Estimates, from a fitted model

For each compound: ML-estimated bandgap [eV]; ML-estimated compression modulus [GPa]
LaCoCa3O6, 2.22 126
Hf0.2Ti0.8SiO4, 4.06 194
ZrIn2Se5, 1.29 37.6
Ti4YSrN7, 1.48 175
SnAg2Tl2S4, 1.89 26.5
MgSi3H7NO7 [No. 19], 6.91 33.5
Cr0.09S0.15In0.85Se0.91, 0.96 44.0
Dy0.8Y0.2AlTeO6, 4.73 166
Ge2Sb2Te4S, 0.65 39.4
Li3PrSbAs, 0.64 48.0
HgSn3Al2Se4S3, 1.68 30.6
CeBi4ClO8, 2.19 71
Ca0.85Ba0.15SnS3, 1.88 55
AlRbTe2 [No. 166], 2.56 15.8
EuBi0.97Y0.03W2O9, 3.72 99
Na0.95P0.05ClO2, 3.49 22.2
EuCdSi3Tl4Se10, 1.81 27.0
Li2GeGa0.6In1.4Se6, 2.39 31.3
CdTmCsSe3, 2.53 25.1
Y2Co0.7Cu0.3O4 [No. 227], 2.47 147
CuIn0.4Ga0.6Se2, 1.32 61
MnAgAsO4 [No. 62], 2.91 87
Lu2BaO4, 4.98 125
Ga2LaK3Te2O10, 4.09 53